Machine-learning estimates, not calculations

R-3m RbTmO2(0001) on Immm Li2PdO2(011)
functional: surrogate r2SCAN+rVV10
work of separation: 0.37 J/m^2

Fm-3m Cu (100) with a Pbcn W2C (101) overlayer
functional: surrogate r2SCAN+rVV10
work of separation: 3.56 J/m^2

I-4 ZnGa2Se4 (001) with an I-4 ZnAl2Se4 (100) overlayer
functional: surrogate r2SCAN+rVV10
work of separation: 0.74 J/m^2

Pm-3m RuAl(100) on P21/c As2Se3(010)
functional: surrogate r2SCAN+rVV10
remark: this method failed a lab check: work of separation
work of separation: 3.14 J/m^2

Pnma CaSnO3 (100) with a Fm-3m Co2MnSi (110) overlayer
functional: surrogate r2SCAN+rVV10
remark: this method failed a lab check: work of separation
work of separation: 1.95 J/m^2

Immm Ti3B4 (001) with a P-3m1 TiTe2 (0001) overlayer
functional: surrogate r2SCAN+rVV10
work of separation: 1.69 J/m^2

P-6m2 MoP(0001) on P3221 SiO2(10-10)
functional: surrogate r2SCAN+rVV10
remark: this method failed a lab check: work of separation
work of separation: 3.13 J/m^2

Pbam Ru5Si3 (110) with a P-6m2 WC (10-11) overlayer
functional: surrogate r2SCAN+rVV10
work of separation: 5.02 J/m^2